Surrogate-model predictions

crystal, symmetry, case, method, remark, result
monoclinic ZrO₂, P2₁/c, (Ca_Zr–Oᵢ) defect complex, ML-estimated DFT-HSE06, shallow levels aren't counted, transition level above valence band (-2/-4) 2.89 eV
rutile GeO₂, P4₂/mnm, "S–vacancy pair moving on the O sublattice, neutral", ML-DFT-HSE06, -, migration barrier 3.79 eV
baddeleyite-type HfO₂, -, (F_O–K_Hf) defect complex, ML-estimated DFT-HSE06, -, binding energy (positive if they attract) (F_O(+1) + K_Hf(-3) → F_O–K_Hf(-2)) 1.47 eV
ZnTe (zinc telluride), F4̄3m, (Sn_Zn–V_Te) defect complex, ML-estimated DFT-HSE06, -, binding energy (positive if they attract) (Sn_Zn(0) + v_Te(+2) → Sn_Zn–v_Te(+2)) 0.78 eV
α-GaN, -, (Te_N–V_N) defect complex, ML-estimated DFT-HSE06, shallow levels aren't counted, transition level above valence band (+2/+1) 2.33 eV
BN, F-43m, Li on B's site next to Li on B's site, ML-predicted DFT-HSE06, shallow levels aren't counted, transition level above valence band (-3/-4) 3.44 eV
SiC, F-43m, "In migration by the vacancy mechanism, 3C, on C's site, paired with a vacancy of C, charge -1", surrogate DFT-r2SCAN, -, migration barrier 5.68 eV
GaP, F-43m, "B migration by the interstitial mechanism, zinc-blende, charge +3", estimated DFT-r2SCAN, -, migration barrier 1.17 eV
ceria (CeO₂), Fm3̄m, Sc-for-Ce substitution next to vanadium at an interstitial site, ML-DFT-HSE06, -, binding energy (positive if they attract) (Sc_Ce(-1) + vanadium_i(+1) → Sc_Ce–vanadium_i(0)) 1 eV
Si, Fd-3m, "Cl migration by the interstitial mechanism, diamond-cubic, charge -1", ML-DFT-r2SCAN, -, migration barrier 1.13 eV
InGaAs2, P-4m2, "Ti migration by the interstitial mechanism, ordered zinc-blende, charge +1", ML-DFT-r2SCAN, -, migration barrier 0.94 eV
zinc-blende SiGe, F-43m, "Sn on Ge's site next to interstitial Cu, an ordered alloy", ML-predicted DFT-HSE06, shallow levels aren't counted, transition level below conduction band (+1/-1) 0.1 eV